ML-r2SCAN meta-GGA gives Mn5NbMo36N25 (C2/m, monoclinic) a daylight through a 10 nm film of 18.0 %.
ML-r2SCAN meta-GGA gives Ag6As9Pd2Au4 (Pmm2, orthorhombic) a daylight through a 10 nm film of 25.7 %.
ML-r2SCAN meta-GGA gives Nb6VGa (Pm-3, cubic) a daylight through a 10 nm film of 16.1 %.
ML-r2SCAN meta-GGA predicts that NdHf2InC (P4/mmm, tetragonal) has a daylight through a 10 nm film of 20.0 %.
ML-r2SCAN meta-GGA gives BaY4S6 (Cmcm) a daylight through a 10 nm film of 83.1 %.
ML-r2SCAN meta-GGA gives Cr7Ge (P4/mmm, tetragonal) a daylight through a 10 nm film of 19.8 %.
ML-r2SCAN meta-GGA gives Al15Si8Ni20Ge12 (I-4m2, tetragonal) a daylight through a 10 nm film of 29.1 %.
ML-r2SCAN meta-GGA gives Mg2CuAl (P63/mmc, hexagonal) a daylight through a 10 nm film of 12.1 %.
ML-r2SCAN meta-GGA predicts that HoRh (Fd-3m) has a daylight through a 10 nm film of 40.5 %.
ML-r2SCAN meta-GGA gives Ag5Zn2Ni2 (P-1, triclinic) a daylight through a 10 nm film of 27.3 %.
ML-r2SCAN meta-GGA gives Sc4TiZn5 (P4/mmm, tetragonal) a daylight through a 10 nm film of 27.3 %.
ML-r2SCAN meta-GGA predicts that Zr4Sn (Imma, orthorhombic) has a daylight through a 10 nm film of 22.0 %.